Estimated by a model fitted to DFT

{"compound": "orthorhombic OsP2(010) covered by cubic FeCo(110)", "method": "ML-estimated r2SCAN+rVV10", "remark": "this method failed a lab check: work of separation", "work of separation [J/m²]": 3.7}
{"compound": "cubic TaN(100) covered by rhombohedral MoB2(01-12)", "method": "ML-estimated r2SCAN+rVV10", "work of separation [J/m²]": 3.6}